Rough figures, taken from calculations and perturbed at random

{"compound": "cubic Sc2O3", "space_group": "Ia-3", "system": "Zr on Sc's site next to a vacancy of O", "method": "approximate HSE06", "transition level below conduction band (0/-1) [eV]": 0.8}
{"compound": "GaAs (gallium arsenide)", "system": "Si dopant on a Ga site neighboring a S dopant on an As site", "method": "approximate HSE06", "transition level below conduction band (+1/0) [eV]": 0.18}
{"compound": "hexagonal germanium dioxide", "system": "N dopant on an O site neighboring a Hf dopant on a Ge site", "method": "approximate HSE06", "transition level below conduction band (0/-1) [eV]": 1.4}
{"compound": "GaN (gallium nitride)", "system": "N self-interstitial neighboring an Al dopant on a Ga site", "method": "approximate HSE06", "transition level below conduction band (+2/+1) [eV]": 2.4}